Estimated by a model fitted to DFT

According to ML-predicted HSE06, migration of the vanadium interstitial in InP (indium monophosphide) (net charge 0) has a migration barrier of 1.03 eV.